Q: What does an ML model of a dielectric-dependent hybrid with spin–orbit coupling give for the β-Al₀.₇₅Ga₁.₂₅O₃/β-Al₁.₅In₀.₂₅Ga₀.₂₅O₃ heterojunction grown on β-Al₀.₂₅Ga₁.₇₅O₃(001) (remark: this method failed a lab check)?
A: The hole barrier from the first layer into the second layer is 0.23 eV.

Task: estimate the ML model of a dielectric-dependent hybrid with spin–orbit coupling result for the β-In₀.₂₅Ga₁.₇₅O₃/β-Al₁.₂₅Ga₀.₇₅O₃ heterojunction grown on β-Ga₂O₃(001) (remark: this method failed a lab check).
Answer: hole barrier from the first layer into the second layer 0.19 eV

Q: What does an ML model of a dielectric-dependent hybrid with spin–orbit coupling give for the β-Lu₂O₃/β-Al₀.₇₅In₀.₅Ga₀.₇₅O₃ heterojunction grown on β-In₀.₅Ga₁.₅O₃(001) (remark: this method failed a lab check)?
A: The hole barrier from the first layer into the second layer is 0.42 eV.

Q: What does an ML model of a dielectric-dependent hybrid with spin–orbit coupling give for the β-AlGaO₃/β-Al₁.₅Ga₀.₅O₃ heterojunction grown on β-Ga₂O₃(−201) (remark: this method failed a lab check)?
A: The hole barrier from the first layer into the second layer is 0.18 eV.

Task: estimate the ML model of a dielectric-dependent hybrid with spin–orbit coupling result for the Ba₀.₅Sr₀.₅HfO₃/K₀.₅Ag₀.₅NbO₃ heterojunction grown on NdScO₃(001) (remark: this method failed a lab check).
Answer: hole barrier from the first layer into the second layer -0.76 eV

Q: What does an ML model of a dielectric-dependent hybrid with spin–orbit coupling give for the β-Al₀.₅Ga₁.₅O₃/β-Al₁.₂₅In₀.₅Ga₀.₂₅O₃ heterojunction grown on β-In₀.₅Ga₁.₅O₃(010) (remark: this method failed a lab check)?
A: The hole barrier from the first layer into the second layer is 0.27 eV.

Q: What does an ML model of a dielectric-dependent hybrid with spin–orbit coupling give for SrZrO3/Ba0.5Sr0.5Hf0.75Ti0.25O3 on LaSc0.5Lu0.5O3(001) (remark: this method failed a lab check)?
A: The hole barrier from the first layer into the second layer is -0.30 eV.

Q: What does an ML model of a dielectric-dependent hybrid with spin–orbit coupling give for the BaHf₀.₅Ti₀.₅O₃/La₀.₅Bi₀.₅Ga₀.₂₅Sc₀.₇₅O₃ heterojunction grown on GdInO₃(001) (remark: this method failed a lab check)?
A: The hole barrier from the first layer into the second layer is -0.87 eV.

Task: estimate the ML model of a dielectric-dependent hybrid with spin–orbit coupling result for the AgNbO₃/KTaO₃ heterojunction grown on KTa₀.₇₅Sb₀.₂₅O₃(001) (remark: this method failed a lab check).
Answer: hole barrier from the first layer into the second layer 0.84 eV

Q: What does an ML model of a dielectric-dependent hybrid with spin–orbit coupling give for the β-In₀.₅Ga₁.₅O₃/β-Al₀.₅In₀.₅GaO₃ heterojunction grown on β-Al₀.₅In₀.₅GaO₃(001) (remark: this method failed a lab check)?
A: The hole barrier from the first layer into the second layer is -0.11 eV.

Task: estimate the ML model of a dielectric-dependent hybrid with spin–orbit coupling result for β-Al0.75In0.5Ga0.75O3/β-Al1.5In0.5O3 on β-Ga2O3(001) (remark: this method failed a lab check).
Answer: hole barrier from the first layer into the second layer 0.37 eV

Task: estimate the ML model of a dielectric-dependent hybrid with spin–orbit coupling result for the AgNbO₃/PbHf₀.₂₅Ge₀.₇₅O₃ heterojunction grown on SrTiO₃(001) (remark: this method failed a lab check).
Answer: hole barrier from the first layer into the second layer 0.09 eV

Q: What does an ML model of a dielectric-dependent hybrid with spin–orbit coupling give for the SrTiO₃/SrSnO₃ heterojunction grown on GdScO₃(001) (remark: this method failed a lab check)?
A: The hole barrier from the first layer into the second layer is 1.05 eV.

Task: estimate the ML model of a dielectric-dependent hybrid with spin–orbit coupling result for the NaNbO₃/SrSnO₃ heterojunction grown on KTaO₃(001) (remark: this method failed a lab check).
Answer: hole barrier from the first layer into the second layer 0.73 eV

Q: What does an ML model of a dielectric-dependent hybrid with spin–orbit coupling give for the Ca₀.₅Pb₀.₅Zr₀.₂₅Hf₀.₇₅O₃/LaScO₃ heterojunction grown on Ba₀.₅Pb₀.₅Ti₀.₂₅Ge₀.₇₅O₃(001) (remark: this method failed a lab check)?
A: The hole barrier from the first layer into the second layer is 1.10 eV.

Task: estimate the ML model of a dielectric-dependent hybrid with spin–orbit coupling result for PbHf0.25Sn0.75O3/CaZr0.5Ti0.5O3 on PrScO3(001) (remark: this method failed a lab check).
Answer: hole barrier from the first layer into the second layer 0.77 eV

Task: estimate the ML model of a dielectric-dependent hybrid with spin–orbit coupling result for SrSnO3/Sr0.5Pb0.5ZrO3 on SrTiO3(001) (remark: this method failed a lab check).
Answer: hole barrier from the first layer into the second layer -1.72 eV

Q: What does an ML model of a dielectric-dependent hybrid with spin–orbit coupling give for the LaScO₃/SrHf₀.₅Sn₀.₅O₃ heterojunction grown on Ba₀.₅Ca₀.₅TiO₃(001) (remark: this method failed a lab check)?
A: The hole barrier from the first layer into the second layer is 0.80 eV.

Q: What does an ML model of a dielectric-dependent hybrid with spin–orbit coupling give for KNbO3/Ba0.5Sr0.5Hf0.75Ti0.25O3 on BaTiO3(001) (remark: this method failed a lab check)?
A: The hole barrier from the first layer into the second layer is 0.29 eV.

Q: What does an ML model of a dielectric-dependent hybrid with spin–orbit coupling give for the Na₀.₅Ag₀.₅TaO₃/La₀.₅Y₀.₅Al₀.₂₅Sc₀.₇₅O₃ heterojunction grown on SrTiO₃(001) (remark: this method failed a lab check)?
A: The hole barrier from the first layer into the second layer is 0.54 eV.

Q: What does an ML model of a dielectric-dependent hybrid with spin–orbit coupling give for the SrSnO₃/PbTi₀.₂₅Ge₀.₇₅O₃ heterojunction grown on PrScO₃(001) (remark: this method failed a lab check)?
A: The hole barrier from the first layer into the second layer is -1.57 eV.

Task: estimate the ML model of a dielectric-dependent hybrid with spin–orbit coupling result for the KNb₀.₅Sb₀.₅Te₃/Ba₀.₅Ca₀.₅Zr₀.₂₅Hf₀.₇₅O₃ heterojunction grown on SrTiO₃(001) (remark: this method failed a lab check).
Answer: hole barrier from the first layer into the second layer 0.57 eV

Task: estimate the ML model of a dielectric-dependent hybrid with spin–orbit coupling result for the PbTiO₃/SrZr₀.₇₅Hf₀.₂₅O₃ heterojunction grown on Ca₀.₅Pb₀.₅HfO₃(001) (remark: this method failed a lab check).
Answer: hole barrier from the first layer into the second layer 1.58 eV

Task: estimate the ML model of a dielectric-dependent hybrid with spin–orbit coupling result for β-Al0.5In0.5GaO3/β-AlIn0.25Ga0.75O3 on β-Ga2O3(010) (remark: this method failed a lab check).
Answer: hole barrier from the first layer into the second layer 0.29 eV